The ML-estimated band gap of Rb₂SbTeI₃ is roughly 1.49 eV.
RT ML-estimated band gap of Zn₀.₁₇Cd₀.₈₃Te: 1.46 electron volts
Ca5.3Ba0.7MoO8 (I4/mmm) is known to have a room-temperature ML-estimated heat conductivity of 3.05 W/(m K).
Actually the ML-estimated heat of formation of CaKPS4 is -1.21 eV/atom.
ML-estimated highest phonon frequency ω_max (Sr2MgTeO6): 820 cm^-1
Yes — the room-temperature ML-estimated volume per atom of SiPH₉C₂N₂O₅ is 9.13 Å³.
Likewise, Li₆AlAs₃ possesses an ML-estimated band gap of 1.4 electronvolts.
The ML-estimated band gap of In₂₃.₇Bi₂.₃S₃₈ at room temperature is 1.59 eV.
Take the ML-estimated melting point T_m of Na₂Ca to be 500 kelvins.
Furthermore, K₂Mo₃O₂₀V₄ (C2/c) exhibits an ML-estimated highest phonon frequency of 1038 cm⁻¹.
The standard ML-estimated Debye temperature of Ta₂V₃.₂₄Si₀.₇₆ is 370 K.
Quick answer: LaFe₂B₂N has a room-temperature ML-estimated Debye temperature θ_D of 470 K.